Surrogate-model predictions

compound & theory & remark & result \\
\hline
tetragonal CoPt(100)/hexagonal Cd(0001) & ML-r2SCAN+rVV10 & - & interface separation energy 2.65 J m-2 \\
tetragonal BaO$_{2}$(001)/tetragonal Cu$_{2}$CdSnS$_{4}$(001) & ML-r2SCAN+rVV10 & - & interface separation energy 0.52 J m-2 \\
tetragonal Hf$_{3}$Si$_{2}$(100)/SiO$_{2}$(100) [I-42d] & ML-r2SCAN+rVV10 & this method failed a lab check: work of separation & interface separation energy 2.97 J m-2 \\
cubic K$_{2}$SiF$_{6}$(110)/rhombohedral CuAlO$_{2}$(01-12) & ML-r2SCAN+rVV10 & - & interface separation energy 0.32 J m-2 \\
rhombohedral SrSn$_{2}$As$_{2}$(0001)/orthorhombic SrCaGe(001) & ML-r2SCAN+rVV10 & this method failed a lab check: work of separation & interface separation energy 0.7 J m-2 \\
rhombohedral MoB$_{2}$(10-14)/α-Pt$_{2}$Si(112) & ML-r2SCAN+rVV10 & - & interface separation energy 2.83 J m-2 \\
tetragonal InGaAs$_{2}$(100) [zincblende (110)]/tetragonal AgAlS$_{2}$(103) & ML-r2SCAN+rVV10 & - & interface separation energy 0.76 J m-2 \\
Sb(0001)–rutile-type SiO$_{2}$(100) interface & ML-r2SCAN+rVV10 & this method failed a lab check: a work of adhesion's change between two substrates & work of interfacial separation per unit area 0.24 J m-2 \\
Ti(0001)–MgO(110) interface & ML-r2SCAN+rVV10 & this method failed a lab check: a work of adhesion's change between two substrates & work of interfacial separation per unit area 2.77 J m-2 \\
L21 Co$_{2}$MnAl(110)/cubic La$_{2}$O$_{3}$(110) & ML-r2SCAN+rVV10 & this method failed a lab check: work of separation & interface separation energy 1.68 J m-2 \\
P63/mmc WB2(10-12) on I41/amd YPO4(110) & ML-r2SCAN+rVV10 & this method failed a lab check: work of separation & interface separation energy 0.95 J m-2 \\
hexagonal SrAs(10-10)/orthorhombic Rh$_{2}$S$_{3}$(010) & ML-r2SCAN+rVV10 & - & interface separation energy 1.83 J m-2 \\
cation-ordered rock-salt Li$_{3}$NbO$_{4}$(110)/orthorhombic Ag$_{2}$SO$_{4}$(011) & ML-r2SCAN+rVV10 & - & interface separation energy 0.8 J m-2 \\
tetragonal Nb$_{4}$O$_{5}$(201)/hexagonal Ru(10-11) & ML-r2SCAN+rVV10 & - & interface separation energy 3.05 J m-2 \\
rock-salt HoAs(100)/orthorhombic Pd$_{2}$B(010) & ML-r2SCAN+rVV10 & - & interface separation energy 1.77 J m-2 \\
P-31m InSiTe3(0001) on P63mc InN(0001)A & ML-r2SCAN+rVV10 & - & interface separation energy 1.33 J m-2 \\